Approximate values from a learned model

Crystal, Symmetry, Case, Functional, Remark, Result
SrIn₂P₂ (0001) [P6₃/mmc]/Si (110) [Fd3̄m], -, -, ML-r2SCAN+rVV10, this method failed a lab check, work of separation 2.2 J/m²
GaN channel with an a-Sm₀.₈Tm₀.₂O₁.₀₉N₀.₂₇ dielectric, -, -, ML-r2SCAN with hybrid band edges, a learned potential made the glass; this method failed a lab check; 4f levels left out, electron barrier 0.9 eV
NiH₂₂C₁₉, No. 137, -, ML-r2SCAN+rVV10, -, bulk modulus 14 GPa
"La₀.₅Y₀.₅Al₀.₇₅In₀.₂₅O₃/CaSnO₃ heterojunction, (001) orientation, at the in-plane lattice constant of SrTiO₃", -, -, an ML model of a dielectric-dependent hybrid + spin-orbit coupling, this method failed a lab check, hole barrier from the first layer into the second 0.6 eV
interface between Mo₂B and c-BN (110), -, -, ML-r2SCAN with HSE06 band edges, this method failed a lab check, electron barrier 3.0 eV
Cu₂SnTe₃ (101) [Imm2]/ZrS₃ (001) [P2₁/m] interface, -, -, ML-r2SCAN+rVV10 with HSE06 band edges, this method failed a lab check, electron barrier 0.2 eV
Y₅As₄Te₁₄, No. 123, -, ML-r2SCAN+rVV10, -, shear modulus 23 GPa
Na4MgF6, R-3c, "Na on F's site, in the growth that favours it most", ML-r2SCAN with HSE06 band edges, further charges may be stable, formation energy with Fermi level in mid gap -0.4 eV